Approximate values from a learned model (not first-principles results).

With ML-r2SCAN with HSE06 band edges, we obtain for the Mg$_{Al}$ defect in rhombohedral YAl$_{3}$(BO$_{3}$)$_{4}$ (space group R32) (remark: further charges may be stable) a (0/-) charge transition level above the VBM of 1.67 eV. With ML-HSE06, we obtain for LaSF (space group P-6m2) an estimated energy gap of 2.60 eV. Calculations on HoNb4Se8 (space group P63/mmc) with ML-r2SCAN+U+rVV10 yield a bulk modulus of 68 GPa. Calculations on Li-doped Ag at 900 K with ML-r2SCAN yield a Gibbs energy of GB segregation of -0.08 eV. Calculations on hafnium silicate with a crystalline VW overlayer with ML-r2SCAN (remark: a learned potential made the glass) yield an unrelaxed work of adhesion of 2.25 J/m2. With an ML model of a dielectric-dependent hybrid + spin-orbit coupling, we obtain for the β-(In$_{0.125}$Ga$_{0.875}$)$_{2}$O$_{3}$–β-Al$_{1.25}$In$_{0.25}$Ga$_{0.5}$O$_{3}$ heterointerface grown on β-Al$_{1.25}$Ga$_{0.75}$O$_{3}$($\bar{2}$01) (remark: this method failed a lab check) an electron barrier from β-In$_{0.25}$Ga$_{1.75}$O$_{3}$ into β-Al$_{1.25}$In$_{0.25}$Ga$_{0.5}$O$_{3}$ of 0.86 eV. Calculations on hexagonal Hf$_{5}$Sc$_{2}$Ni$_{6}$Ge$_{2}$ (hafnium scandium nickel germanide) (space group P$\bar{6}$m2) with ML-r2SCAN yield a bulk modulus of 146 GPa. With ML-r2SCAN+U, we obtain for the (001) face of monoclinic NaBiNiWO$_{6}$ (space group P2$_{1}$/m) (from the bulk band edges) an ionization potential of 5.69 eV.